formula, symmetry, functional, crystallographic density Dx [g/cm³]
C16H13N3O4, P21, ML-r2SCAN+rVV10, 1.51
BaCu2Sn2O7, I4/mmm, ML-r2SCAN meta-GGA, 6.92
WO3(V2O4), P-421m, ML-r2SCAN+rVV10, 5.87
LiAcHgH12RuRh, P-1, ML-r2SCAN meta-GGA, 5.95
La4Zr3O12, P1, ML-r2SCAN meta-GGA, 6.08
HfV2Se6, C2/m, ML-r2SCAN+rVV10, 6.21
Pd4W6O19, I23, ML-r2SCAN meta-GGA, 8.03
PdPt7Ge2Sb2, I4/mmm, ML-r2SCAN meta-GGA, 13.7